Ti4Pd2N (space group Fd-3m) by ML-DFT (r2SCAN) => room-temperature resistivity 137 micro-ohm cm
orthorhombic NdNiAu (space group Pnma) by ML-DFT (r2SCAN) => room-temperature resistivity 37.9 micro-ohm cm